Machine-learning estimates, not calculations

surrogate HSE06 run on rutile TiO2 (#136), nearest-neighbor Si_{Ti}–W_{Ti} pair finished: E_bind (isolated defects minus complex) for neutral pair from neutral constituents = 0.02 eV
surrogate HSE06 run on 3C-SiC, nearest-neighbor F_{C}–Ge_{Si} pair finished: E_bind (isolated defects minus complex) for F_{C}⁺³ + Ge_{Si}⁰ → (F_{C}-Ge_{Si})⁺³ = 0.14 eV
ML-predicted HSE06 run on monoclinic HfO2, nearest-neighbor Mo_{Hf}–H_{i} pair finished: E_bind (isolated defects minus complex) for Mo_{Hf}⁻¹ + H_{i}⁺¹ → (Mo_{Hf}-H_{i})⁰ = 0.73 eV
surrogate HSE06 run on alpha-Al2O3 (#167), nearest-neighbor Cl_{O}–Ta_{Al} pair finished: E_bind (isolated defects minus complex) for Cl_{O}⁺¹ + Ta_{Al}⁻² → (Cl_{O}-Ta_{Al})⁻¹ = 1.83 eV
ML-predicted HSE06 run on c-Si, complex of substitutional Pt and a vanadium interstitial defect finished: E_bind (isolated defects minus complex) for Pt_{Si}⁰ + vanadium_{i}⁺² → (Pt_{Si}-vanadium_{i})⁺² = 0.85 eV
ML-HSE06 run on C (Fd-3m), Al on C's site next to Bi on C's site finished: E_bind (isolated defects minus complex) for Al_{C}⁻¹ + Bi_{C}⁰ → (Al_{C}-Bi_{C})⁻¹ = 0.17 eV
estimated HSE06 run on beta-Si3N4 (#176), nearest-neighbor Hf_{Si}–V_{N} pair finished: E_bind (isolated defects minus complex) for Hf_{Si}⁰ + V_{N}⁺¹ → (Hf_{Si}-V_{N})⁺¹ = 1.27 eV
ML-estimated HSE06 run on hexagonal GaN, nearest-neighbor La_{Ga}–Cr_{i} pair finished: E_bind (isolated defects minus complex) for neutral pair from neutral constituents = 0.35 eV
estimated HSE06 run on zinc-blende InP (F-43m), B on In's site next to Se on P's site finished: E_bind (isolated defects minus complex) for B_{In}⁰ + Se_{P}⁺¹ → (B_{In}-Se_{P})⁺¹ = 0 eV
ML-HSE06 run on h-BN (#194), nearest-neighbor Sc_{B}–C_{i} pair finished: E_bind (isolated defects minus complex) for Sc_{B}⁰ + C_{i}⁰ → (Sc_{B}-C_{i})⁰ = 1.17 eV
surrogate HSE06 run on rutile SnO2, nearest-neighbor V_{O}–Mn_{i} pair finished: E_bind (isolated defects minus complex) for V_{O}⁺² + Mn_{i}⁺² → (V_{O}-Mn_{i})⁺⁴ = -1.06 eV
estimated HSE06 run on zincblende GaAs (#216), nearest-neighbor Ge_{Ga}–I_{As} pair finished: E_bind (isolated defects minus complex) for E_F = E_v + E_g/2 = -0.89 eV